Predictions of a model fitted to DFT for real and hypothetical materials (not simulated directly).

When SrHfₓTi₁₋ₓO₃ (x = 0.25)/BaₓCa₁₋ₓTiO₃ (x = 0.5) on a (001) SrZrO₃ substrate is calculated with an ML model of a dielectric-dependent hybrid + spin-orbit coupling (remark: this method failed a lab check), the electron barrier from SrHf₀.₂₅Ti₀.₇₅O₃ into Ba₀.₅Ca₀.₅TiO₃ is -0.19 eV.
When the (212) surface of tetragonal FeNiPt₄Ga₂ (space group P4/mmm, tetragonal) is calculated with ML-RPBE, the CO adsorption energy (RPBE) is -1.34 eV.
We ran ML-r2SCAN on a-Fe₀.₆₁Si₀.₃₄N₀.₀₅ (remark: a learned potential made the glass; the modulus is about 15% above a fully relaxed glass's) and found that its E-modulus is 169 GPa.
When hexagonal K₃As (space group P6₃/mmc, hexagonal) is calculated with ML-r²SCAN+rVV10, the electron band mass is 0.163 m_e.
When orthorhombic Zr₅NbMn₆ (space group Immm, orthorhombic) is calculated with ML-r2SCAN, the plasma frequency is 3.94 eV.
When InAs₁₋ₓPₓ (x = 0.8125)/GaP₁₋ₓSbₓ (x = 0.8125) on a (001) InP substrate is calculated with ML-HSE06 + spin-orbit coupling (remark: this method failed a lab check), the hole barrier from InAs₀.₁₈₇₅P₀.₈₁₂₅ into GaP₀.₁₈₇₅Sb₀.₈₁₂₅ is -0.92 eV.
We ran ML-r²SCAN+rVV10 on SrAg₅ (101̄0) [P6/mmm]/TmNiSb (100) [F4̄3m] (remark: this method failed a lab check) and found that its ideal work of separation (W_sep) is 1.81 J/m2.
We ran ML-r2SCAN on the Sr₃Pd/amorphous ZrO₂ interface (remark: a learned potential made the glass) and found that its ideal work of separation with unrelaxed surfaces is 2.66 J/m2.